Task: estimate the ML-r2SCAN+rVV10 result for TlGdS2 (R-3m) (at 300 K).
Answer: lattice thermal conductivity κ$_{pure}$ of isotopically pure material 2.0 W/mK

Q: What does ML-r2SCAN give for La2GdDyO6 (P-6) (at 300 K)?
A: The lattice thermal conductivity κ$_{pure}$ of isotopically pure material is 4 W/mK.

Q: What does ML-r2SCAN give for CuH10C10P2O2I (C2) (at 300 K)?
A: The lattice thermal conductivity κ$_{pure}$ of isotopically pure material is 1.3 W/mK.

Q: What does ML-r2SCAN give for LuTa7O19 (P-6c2)?
A: The isotopically pure average lattice thermal conductivity at 300 K (r2SCAN, BTE) is 1.9 W/mK.

Task: estimate the ML-r2SCAN result for Cs$_2$NaAl$_3$F$_{12}$ (#166) (absolute temperature 300 K).
Answer: lattice thermal conductivity κ$_{pure}$ of isotopically pure material 1.7 W/mK

Q: What does ML-r2SCAN give for K₃NaHo₃V₃O₁₄ (Cm) (temp. 300 K)?
A: The lattice thermal conductivity κ$_{pure}$ of isotopically pure material is 1.4 W/mK.

Task: estimate the ML-r2SCAN+rVV10 result for Cs2Hg3Te4 (P1) (at 300 K).
Answer: lattice thermal conductivity κ$_{pure}$ of isotopically pure material 0.24 W/mK

Q: What does ML-r2SCAN give for BaLaCuSe$_2$S (#63) (temperature: 300)?
A: The isotopically pure average lattice thermal conductivity at 300 K (r2SCAN, BTE) is 1.8 W/mK.

Task: estimate the ML-r2SCAN+U result for Al$_2$VFe$_3$O$_{10}$ (#167) (absolute temperature 300 K).
Answer: lattice thermal conductivity κ$_{pure}$ of isotopically pure material 9 W/mK

Q: What does ML-r2SCAN+rVV10 give for Ge$_3$Ru$_2$S$_{15}$ (#42) (absolute temperature 300 K)?
A: The lattice thermal conductivity κ$_{pure}$ of isotopically pure material is 2.2 W/mK.

Task: estimate the ML-r2SCAN result for Mg$_3$VN$_3$ (#63).
Answer: isotopically pure average lattice thermal conductivity at 300 K (r2SCAN, BTE) 14 W/mK

Task: estimate the ML-r2SCAN result for GaTi$_3$O$_6$ (#1) (absolute temperature 300 K).
Answer: lattice thermal conductivity κ$_{pure}$ of isotopically pure material 4 W/mK

Task: estimate the ML-r2SCAN result for Be$_{14}$RaZnO$_{16}$ (#123).
Answer: isotopically pure average lattice thermal conductivity at 300 K (r2SCAN, BTE) 20 W/mK

Q: What does ML-r2SCAN+rVV10 give for Tl$_3$USb$_3$S$_8$ (#81)?
A: The isotopically pure average lattice thermal conductivity at 300 K (r2SCAN, BTE) is 0.5 W/mK.

Task: estimate the ML-r2SCAN result for CaPdF$_4$ (#14) (absolute temperature 300 K).
Answer: lattice thermal conductivity κ$_{pure}$ of isotopically pure material 3.1 W/mK

Task: estimate the ML-r2SCAN+rVV10 result for gold(III) selenide (#70).
Answer: isotopically pure average lattice thermal conductivity at 300 K (r2SCAN, BTE) 4 W/mK